{"formula": "TaCu3Ga2", "sg": "P4/mmm", "xc": "ML-r²SCAN", "remark": "probably metallic, and in good metals electrons carry most of the heat", "theoretical minimum κL [W/mK]": 0.91}
{"formula": "Ca₂FeSnAsO₃", "sg": "P4/nmm, no. 129", "xc": "ML-r²SCAN", "remark": "probably metallic, and in good metals electrons carry most of the heat", "theoretical minimum κL [W/mK]": 0.96}
{"formula": "Er3Zn6In2", "sg": "Im-3m", "xc": "ML-r²SCAN", "remark": "probably metallic, and in good metals electrons carry most of the heat", "theoretical minimum κL [W/mK]": 0.664}
{"formula": "ZrNiPd₂", "sg": "P4/mmm, no. 123", "xc": "ML-r²SCAN", "remark": "probably metallic, and in good metals electrons carry most of the heat", "theoretical minimum κL [W/mK]": 1.03}
{"formula": "Sr₂HfPtZn", "sg": "Imm2, no. 44", "xc": "ML-r²SCAN", "remark": "probably metallic, and in good metals electrons carry most of the heat", "theoretical minimum κL [W/mK]": 0.430}
{"formula": "TiSb", "sg": "Pmmn", "xc": "ML-r²SCAN", "remark": "probably metallic, and in good metals electrons carry most of the heat", "theoretical minimum κL [W/mK]": 0.723}
{"formula": "Hf₄Ga₃Si₄Ni₂Pd₂", "sg": "Pmma, no. 51", "xc": "ML-r²SCAN", "remark": "probably metallic, and in good metals electrons carry most of the heat", "theoretical minimum κL [W/mK]": 1.01}
{"formula": "Mg₆In₅Bi", "sg": "Immm, no. 71", "xc": "ML-r²SCAN", "remark": "probably metallic, and in good metals electrons carry most of the heat", "theoretical minimum κL [W/mK]": 0.457}
{"formula": "Hg3Te2Br2", "sg": "I213", "xc": "ML-r²SCAN+rVV10", "theoretical minimum κL [W/mK]": 0.220}
{"formula": "Zr3PdNi2", "sg": "P4/mmm", "xc": "ML-r²SCAN", "remark": "probably metallic, and in good metals electrons carry most of the heat", "theoretical minimum κL [W/mK]": 0.740}
{"formula": "SrLaO₂I", "sg": "Cmcm, no. 63", "xc": "ML-r²SCAN", "theoretical minimum κL [W/mK]": 0.487}
{"formula": "ordered SiSb₀.₅As₁.₅", "sg": "Pbam, no. 55", "xc": "ML-r²SCAN", "theoretical minimum κL [W/mK]": 0.442}
{"formula": "ZrInVS₄", "sg": "Cm, no. 8", "xc": "ML-r²SCAN", "theoretical minimum κL [W/mK]": 0.604}
{"formula": "LaAgRhAl2", "sg": "I-4m2", "xc": "ML-r²SCAN", "remark": "probably metallic, and in good metals electrons carry most of the heat", "theoretical minimum κL [W/mK]": 0.604}
{"formula": "GeNb₂Se₆", "sg": "R3m, no. 160", "xc": "ML-r²SCAN", "remark": "probably metallic, and in good metals electrons carry most of the heat", "theoretical minimum κL [W/mK]": 0.487}
{"formula": "K₂TiCl₈", "sg": "C2/c, no. 15", "xc": "ML-r²SCAN+U+rVV10", "theoretical minimum κL [W/mK]": 0.397}
{"formula": "KCa2GdP2Se8", "sg": "R-3m", "xc": "ML-r²SCAN", "theoretical minimum κL [W/mK]": 0.410}
{"formula": "NiPt₃Al₄", "sg": "Pm, no. 6", "xc": "ML-r²SCAN", "remark": "probably metallic, and in good metals electrons carry most of the heat", "theoretical minimum κL [W/mK]": 0.94}
{"formula": "Cs₆Fe₂O₅", "sg": "C2/m, no. 12", "xc": "ML-r²SCAN+U+rVV10", "theoretical minimum κL [W/mK]": 0.372}
{"formula": "Eu₇Y₆Si₂Te₂₉Se₂₄", "sg": "P2/c, no. 13", "xc": "ML-r²SCAN+rVV10", "remark": "probably metallic, and in good metals electrons carry most of the heat", "theoretical minimum κL [W/mK]": 0.373}
{"formula": "Mn₂Ru₃In", "sg": "P4/mmm, no. 123", "xc": "ML-r²SCAN", "remark": "probably metallic, and in good metals electrons carry most of the heat", "theoretical minimum κL [W/mK]": 1.12}
{"formula": "La₆Se₂S₃", "sg": "R3̄m, no. 166", "xc": "ML-r²SCAN", "remark": "probably metallic, and in good metals electrons carry most of the heat", "theoretical minimum κL [W/mK]": 0.540}
{"formula": "Ni₆InBi", "sg": "P4/mmm, no. 123", "xc": "ML-r²SCAN", "remark": "probably metallic, and in good metals electrons carry most of the heat", "theoretical minimum κL [W/mK]": 1.00}
{"formula": "Zr₃Nb₂CuZn₃", "sg": "P6̄2m, no. 189", "xc": "ML-r²SCAN", "remark": "probably metallic, and in good metals electrons carry most of the heat", "theoretical minimum κL [W/mK]": 0.85}